Estimates from a network trained on simulations for known or invented materials

Compound & Symmetry & Functional & Remark & Result \\
\hline
BaSr5In4 & P4/mmm & ML-r²SCAN & - & predicted band gap 0.00 eV \\
CsLiSeO₃·2H₂O & Cm & ML-r²SCAN & - & predicted band gap 5.04 eV \\
Ni3SiO & P6mm & ML-r²SCAN & without LO-TO splitting & highest Γ-point phonon frequency 639 1/cm \\
amorphous Ca50Bi27Te14Ba9 oxide & - & ML-r²SCAN+rVV10 & a learned potential made the glass & Young's modulus 48.3 GPa \\